# Output of a DFT surrogate for known or invented materials

Q: What does ML-r2SCAN+rVV10 give for La4SiBiSe2 (space group #10)?
A: The B0 is 63 GPa.